# ML estimates for materials that may not exist (not simulated directly)

Calculations on DyZn5Al3 (space group I4/mmm) with ML-r²SCAN yield a solar absorptance of an opaque sample of 29.4 %.
Calculations on ScBeZn4 (space group F-43m) with ML-r²SCAN yield an interband part of Im ε(ω) at a photon energy of 1.25 eV of 38.6.
With ML-r2SCAN+U+rVV10 shifted to the HSE06 gap, we obtain for BaTl2Cd2Cl8 (space group P3121, trigonal) a direct-transition absorption onset at α = 1 × 10⁴ cm⁻¹ of 4.95 eV.
With ML-r²SCAN, we obtain for Y3Zn3Ga8 (space group P-31m, trigonal) a spectral extent of optical hyperbolicity of 0.000 eV.
With ML-r²SCAN, we obtain for CaZnSi2O6 (space group C2/c) (at 300 K) a median v_g of heat-carrying phonons of 3.61 km s⁻¹.
Calculations on Bi2Te2BrCl (space group P3m1, trigonal) with ML-r2SCAN+rVV10 yield a S-wave velocity V_S of 1.38 km s⁻¹.
Calculations on TiMoAu4 (space group P4/mmm, tetragonal) with ML-r²SCAN yield a spin polarization of the current of -4 %.
Calculations on Mg5Al4Fe2Sn2Pd (space group Cmmm, orthorhombic) with ML-r²SCAN yield a C_abs/V of a small sphere in water (400–700 nm) of 10.9 μm²/μm³.
With ML-r2SCAN+rVV10, we obtain for Ag2ScSe3 (space group P21/m, monoclinic) a volume per atom of 22.7 Å³ per atom.
Calculations on La2PtCu3 (space group Pmm2, orthorhombic) with ML-r²SCAN yield a solar absorptance of an opaque sample of 38.9 %.
Calculations on K2Ce2Tl7CuF20 (space group P-1, triclinic) with ML-r²SCAN yield an energy of the next same-spin conduction band above the lowest conduction band of 0.45 eV.
With ML-r2SCAN with HSE06 band edges, we obtain for As on Ra's site in RaTh3SiAg6As8 (space group I-42d) (in the growth that favours it most) (remark: further charges may be stable) an E_form at the VBM (q = -1) of 1.88 eV.
With ML-r2SCAN+rVV10, we obtain for Mg4Bi2SeS6 (space group C2/m, monoclinic) a vibrational Helmholtz energy A_vib at 1000 K of -375 meV atom⁻¹.
With ML-r2SCAN+rVV10, we obtain for Ba2CaIBr6 (space group P63mc, hexagonal) (T = 300 K) a 4ph percentage of the scattering rate of heat-carrying modes of 16.3.
With ML-r2SCAN+rVV10, we obtain for LuTeCl (space group P63mc) (at 300 K) a median v_g of heat-carrying phonons of 1.56 km s⁻¹.
Calculations on NaSrCrO4 (space group P21/m) with ML-r2SCAN+U shifted to the HSE06 gap yield a refractive index extrapolated to infinite wavelength of 1.83.